Values estimated by a neural network

Q: What does ML-r2SCAN give for MnCu6Pd5N6 (space group P4/mmm)?
A: The mean sound speed is 2.78 km/s.